Machine-learning estimates.

When Mo3Fe6Nb10Ti6Zr3 [P2] is calculated with ML-DFT (r2SCAN), the modulus of elasticity in shear is 53 GPa.

We ran ML-r²SCAN+rVV10 on monolayer antimonene on TaC(100) and found that its work of separation without relaxation is 0.86 J m⁻².

We ran ML-r²SCAN+rVV10 on Hg3Ga2S3O7 [R3] and found that its effective mass (holes) is 2.16 mₑ.

When Pt2Er3Si3 [Cmcm] is calculated with ML-DFT (r2SCAN), the incompressibility is 124 GPa.